Estimates, from a fitted model

Table. ML-estimated mean atomic volume [Å³].
KFeH4Cl3S2 = 18.01
Cs2LiVSe4 = 33.4
Sr2Ca2ZnMo2F2 = 23.8
Co0.95Si0.05 = 11.10
Rb2TiAg2O4 = 18.94
Cs2HfPdNCl5 = 27.9
RbNaFeSi4O10 = 14.17
CoH4C6Te2N4 = 14.96
Cu9O16ScTe = 9.89
Rb2CoCuC6N6 = 16.80
C3H9As2O8N2S = 10.24
SbSnBS4 = 23.2
TlC2I2O = 28.4
LaMnH7Pt2 = 10.46
InH5Ca5F3N = 14.09
Ba2TiMo2O10 = 15.29